Q: What does ML-r²SCAN give for Ga3RuZr2 in Cm?
A: The bulk elastic modulus is 135 GPa.